| Formula | Symmetry | Case | Method | Remark | Result |
|---|---|---|---|---|---|
| SiGe/amorphous Zr0.9Al0.1O1.95 interface | - | - | ML-r²SCAN with hybrid band edges | a learned potential made the glass; this method failed a lab check | electron barrier 1.57 eV |
| orthorhombic HfPt2Ag(001) slab | Pmmn | - | ML-r2SCAN meta-GGA | - | adsorption energy of N by r2SCAN 0.75 eV |
| rhombohedral Y6WO12 (11-20) covered by cubic AlP (110) | - | - | ML-r²SCAN+rVV10 with HSE06 band edges | - | valence offset (film less substrate) 0.83 eV |
| Hg in Cu at 450 K | - | - | ML-r2SCAN meta-GGA | - | free energy of segregation to grain boundaries -0.54 eV |
| monoclinic SrPd2S4 | P21/m | sulfur-site vacancy | ML-HSE06 hybrid DFT | further charges may be stable | transition level above valence band (+1/0) 0.31 eV |
| orthorhombic Na8Sr2H9Cl3 | Cmcm | - | ML-r2SCAN meta-GGA | without LO-TO splitting | highest zone-center phonon 1124 cm⁻¹ |
| crystalline YN on amorphous Al2O3 | - | - | ML-r2SCAN meta-GGA | a learned potential made the glass; this method failed a lab check | effective work function 3.69 eV |
| Ho(TeSe3)Cl | Pnma | (010) surface, from the bulk band edges | ML-HSE06 hybrid DFT | 4f levels left out | ionization energy 6.36 eV |